ML estimates for possibly hypothetical materials (not first-principles results):

When C substituting for Te in KLaTe2 [R-3m] is calculated with ML-r2SCAN+rVV10 with HSE06 band edges (remark: further charges may be stable), the (0/1-) defect level above the top of the valence band is 1.01 eV. When Sr4P2O (001) (I4/mmm) on 6H SiC (10-10) is calculated with ML-r2SCAN+rVV10 with HSE06 band edges, the VBO (Sr4P2O − SiC) is 0.40 eV. When the (10-10) surface of Lu3CoGaS7 [P63] (from the bulk band edges) is calculated with ML-r2SCAN, the ionization potential is 5.72 eV. When HfGeSe [P4/nmm] is calculated with ML-HSE06, the estimated VBM–CBM gap is 0.00 eV. When Mg2Ga6Si3Ru3 [P2] is calculated with ML-r2SCAN, the E_form is -0.35 eV atom⁻¹. When cubic nickel iodine boracite (Ni3B7O13I) is calculated with ML-HSE06, the high-frequency dielectric constant ε∞ is 3.63. We ran ML-HSE06 on a F vacancy in MgF2 [P42/mnm] (remark: further charges may be stable) and found that its (1+/0) defect level above the top of the valence band is 7.16 eV. We ran ML-HSE06 on CrRuBaO6 [P-1] and found that its E_form is -1.85 eV atom⁻¹. We ran ML-r2SCAN on the Zr2Ag/GaN (000-1) metal-semiconductor junction and found that its areal energy density of the interface is -0.69 J m⁻². We ran ML-r2SCAN on CaMnBeP2 [P-3m1] (temperature: 300) and found that its direction-averaged phonon thermal conductivity of the isotopically pure crystal at 300 K from the Boltzmann transport equation with r2SCAN is 11.6 W m⁻¹ K⁻¹. When Re (0001) on top of CaTiO3 (100) is calculated with ML-r2SCAN+rVV10 with HSE06 band edges, the barrier height ΦBn is 0.17 eV. When the VPt2/ZnTe (001) metal-semiconductor junction is calculated with ML-r2SCAN with HSE06 band edges (remark: this method failed a lab check), the barrier height ΦBn is 1.43 eV. When CoSbAsO6 [P-31c] is calculated with ML-HSE06, the high-frequency dielectric constant ε∞ is 3.87. When non-crystalline Al2O3-HfO2-SiO2 (molar ratio 25.8:44:30.2) is calculated with ML-r2SCAN (remark: a learned potential made the glass), the static k value is 10.3. When Mo substituting for As in VRuAs [F-43m] is calculated with ML-DD-RSH-CAM (remark: further charges may be stable), the (1+/0) defect level above the top of the valence band is 0.54 eV. We ran ML-r2SCAN with HSE06 band edges on the RuZn3/Si (001) metal-semiconductor junction (remark: this method failed a lab check) and found that its barrier height ΦBn is 0.48 eV. We ran ML-r2SCAN+rVV10 with HSE06 band edges on the MnPt (001) (P4/mmm)/InGaZnO4 (11-20) (R3m) interface (remark: this method failed a lab check) and found that its barrier height ΦBn is -0.03 eV. We ran ML-r2SCAN on Co2AgCr3 [P4/mmm] and found that its shear modulus is 69 GPa. When the La2Mo3O12(101) surface [P-421m] is calculated with ML-r2SCAN+rVV10, the ionization potential is 7.27 eV. When Tl3FeI5 [P21/m] is calculated with ML-r2SCAN+U+rVV10, the E_form is -0.58 eV atom⁻¹. When the YSi (001) (Cmcm)/InF3 (10-14) (R-3c) interface, fit 2 is calculated with ML-r2SCAN+rVV10 with HSE06 band edges (remark: this method failed a lab check), the barrier height ΦBn is 0.11 eV. We ran ML-r2SCAN+rVV10 on amorphous La52Zr30Cu18 oxide (remark: a learned potential made the glass) and found that its Young modulus is 93 GPa. We ran ML-r2SCAN and r2SCAN+rVV10 on BaCa5Mg2Ag2Sb6 [P-3m1] and found that its total (electronic + ionic) dielectric constant is 18.5. When non-crystalline Te62Se17Sb15Si6 is calculated with ML-r2SCAN+rVV10 (remark: a learned potential made the glass), the formation energy relative to the pure elements is 0.00 eV atom⁻¹.